Surrogate-model predictions

Formula & Space group & System & Theory & Result \\
\hline
m-HfO$_2$ & - & interstitial Ni atom complexed with an interstitial H atom & estimated HSE & pair binding energy for neutral pair from neutral constituents (> 0 is attractive) 1.55 eV \\
diamond cubic Si & - & Ti substitutional complexed with a Te substitutional & ML-estimated HSE & pair binding energy for Fermi level at the conduction band minimum (> 0 is attractive) 0.7 eV \\
wurtzite GaN & - & Ga self-interstitial complexed with Re at the Ga position & ML-estimated HSE & pair binding energy for neutral pair from neutral constituents (> 0 is attractive) 2.62 eV \\
diamond-cubic Ge & - & interstitial Ni atom complexed with an Y substitutional & estimated HSE & pair binding energy for Fermi level at the valence band maximum (> 0 is attractive) 0.51 eV \\
h-BN & P6$_3$/mmc & O at the N position complexed with Ge at the B position & ML-estimated HSE & pair binding energy for Ge$_{B}^{×}$ + O$_{N}^{•}$ → (Ge$_{B}$-O$_{N}$)$^{•}$ (> 0 is attractive) 0.96 eV \\
zinc-blende AlAs & F$\bar{4}$3m & Mg at the Al position complexed with Ag at the Al position & ML-HSE & pair binding energy for Fermi level at the conduction band minimum (> 0 is attractive) -0.64 eV \\
alpha-quartz SiO$_2$ & - & vacant Si site complexed with Sn at the Si position & surrogate HSE & pair binding energy for Sn$_{Si}^{×}$ + Va$_{Si}$′′′′ → (Sn$_{Si}$-Va$_{Si}$)′′′′ (> 0 is attractive) 1.31 eV \\
rhombohedral LaAlO$_3$ & R$\bar{3}$c & vacant La site complexed with Mo at the La position & estimated HSE & pair binding energy for neutral pair from neutral constituents (> 0 is attractive) 7.48 eV \\